Estimates from a network trained on simulations for possibly hypothetical materials:

ML-r2SCAN meta-GGA run on amorphous SiO2/HfO2 stack with an oxide layer whose cations are 75% phosphorus and 25% molybdenum (remark: a learned potential made the glass; this method failed a lab check; the HfO2 is largely crystalline) finished: threshold shift = -0.457 V
ML-r2SCAN meta-GGA run on Sc8Ni3Ge3Rh2 (211) surface (space group Im-3m) finished: surface energy = 1.54 J/m2
ML-r2SCAN meta-GGA run on RuRh6Zn (space group P4/mmm) finished: plasma frequency = 5.10 eV
ML-r2SCAN+rVV10 with HSE06 band edges run on monolayer SnS on VN(100) (remark: this method failed a lab check) finished: electron barrier = 0.60 eV
ML-r2SCAN meta-GGA run on MgPd6Ir2 (space group P42/mnm) finished: plasma frequency = 4.04 eV
ML-HSE06 hybrid DFT run on KAcSiSe4 (10-1) surface (space group P21/m), from the bulk band edges finished: ionization energy = 4.85 eV
ML-r2SCAN meta-GGA run on Rb2InMnO4 (space group P-3m1) finished: predicted band gap = 1.23 eV
an ML model of a dielectric-dependent hybrid + SOC run on β-(In0.125Ga0.875)2O3/β-(Al0.375Ga0.625)2O3 heterojunction, (010) orientation, at the in-plane lattice constant of β-Al0.5Ga1.5O3 (remark: this method failed a lab check) finished: electron barrier from the first layer into the second = 1.07 eV
ML-r2SCAN+rVV10 run on MnSe2 (space group Pa-3) (remark: without LO-TO splitting) finished: highest zone-center phonon frequency = 261 cm-1
ML-r2SCAN+rVV10 run on Rb3SbS (space group P-4m2), (112) surface finished: surface energy = 0.26 J/m2
ML-r2SCAN meta-GGA run on Cs3Mg2PN12 (space group Pc) finished: mean electron effective mass = 2.9 m_e
ML-r2SCAN+rVV10 with HSE06 band edges run on Pb(111) coating on CaTiO3(001) finished: electron barrier = 0.29 eV